Surrogate-model predictions

Within surrogate r²SCAN+rVV10, Ba3SnO(100) [Pm-3m] on top of WS2(0001) [P63/mmc] (remark: this method failed a lab check: work of separation) is found to have a separation work of 1.2 J/m².

Within surrogate r²SCAN+rVV10, Ir4Si5(10-1) [P21/m] on top of ZrS2(0001) [P-3m1] (remark: this method failed a lab check: work of separation) is found to have a separation work of 0.9 J/m².

Within surrogate r²SCAN+rVV10, NdCd(110) [Pm-3m] on top of MgO(100) [Fm-3m] (remark: this method failed a lab check: work of separation) is found to have a separation work of 0.7 J/m².

Within surrogate r²SCAN+rVV10, RbAgO(110) [I4/mmm] on top of ZnSnF6(01-12) [R-3] is found to have a separation work of 0.6 J/m².

Ca3Ti2O7(110) [Cmc21] on top of Ga2O3(01-12) [R-3c] was studied in surrogate r²SCAN+rVV10, where its separation work equals 1.9 J/m².

K(110) [Im-3m] on top of W5Si3(101) [I4/mcm] was studied in surrogate r²SCAN+rVV10, where its separation work equals 1.1 J/m².

Within surrogate r²SCAN+rVV10, CaCd2Sb2(0001) [P-3m1] on top of Ga2O3(100) [C2/m] is found to have a separation work of 0.5 J/m².

Er(0001) [P63/mmc] on top of Zr2Ni(101) [I4/mcm] was studied in surrogate r²SCAN+rVV10, where its separation work equals 2.9 J/m².

Mg(0001) on a Si2N2O(110) substrate was studied in surrogate r²SCAN+rVV10 (remark: this method failed its lab check), where its ideal work of separation (W_sep) equals 1.6 J/m².

PtF4(100) [Fdd2] on top of BaSiO3(001) [P212121] was studied in surrogate r²SCAN+rVV10, where its separation work equals 0.9 J/m².

Within surrogate r²SCAN+rVV10, Fe(100) [Im-3m] on top of Cr(110) [Im-3m] is found to have a separation work of 4.4 J/m².

Within surrogate r²SCAN+rVV10, PtTe2(0001) [P-3m1] on top of Pr2O2Te(101) [I4/mmm] (remark: this method failed a lab check: work of separation) is found to have a separation work of 0.5 J/m².

P63/mmc Ta3AlC2(0001) on I41/amd NbBO4(110) was studied in surrogate r²SCAN+rVV10 (remark: this method failed a lab check: work of separation), where its separation work equals 3.2 J/m².

Fd-3m LuRh2(110) on Fm-3m Cu(110) was studied in surrogate r²SCAN+rVV10, where its separation work equals 4.2 J/m².

Ag2F(01-11) [P-3m1] on top of Ti2AlC(0001) [P63/mmc] was studied in surrogate r²SCAN+rVV10, where its separation work equals 4.1 J/m².

Be(0001) on a TaSi2(0001) substrate was studied in surrogate r²SCAN+rVV10 (remark: this method has passed no lab check, and failed one on pairs that react), where its ideal work of separation (W_sep) equals 3.1 J/m².

Within surrogate r²SCAN+rVV10, Ru(0001) [P63/mmc] on top of InP(111)B [F-43m] (remark: this method failed a lab check: work of separation) is found to have a separation work of 3.7 J/m².

Li2S(110) [Fm-3m] on top of Sb2S3(100) [Pnma] was studied in surrogate r²SCAN+rVV10, where its separation work equals 0.4 J/m².

Within surrogate r²SCAN+rVV10, NiAl(110) [Pm-3m] on top of PbI2(0001) [P63mc] [4H polytype] (remark: this method failed a lab check: work of separation) is found to have a separation work of 0.3 J/m².

Within surrogate r²SCAN+rVV10, Ca(111) [Fm-3m] on top of FeAs2(010) [Pnnm] (remark: this method failed a lab check: work of separation) is found to have a separation work of 2 J/m².

Within surrogate r²SCAN+rVV10, CoF2(101) [P42/mnm] on top of LiO(0001) [P63/mmc] is found to have a separation work of 0.8 J/m².

Within surrogate r²SCAN+rVV10, Ir(100) [Fm-3m] on top of BaF2(110) [Fm-3m] (remark: this method failed a lab check: work of separation) is found to have a separation work of 0.5 J/m².

CrB(010) [Cmcm] on top of ScAlCO(10-11) [R-3m] was studied in surrogate r²SCAN+rVV10 (remark: this method failed a lab check: work of separation), where its separation work equals 2.8 J/m².

Within surrogate r²SCAN+rVV10, CsPbBr3(100) [Pm-3m] on top of BiInO3(110) [Pna21] is found to have a separation work of 0.5 J/m².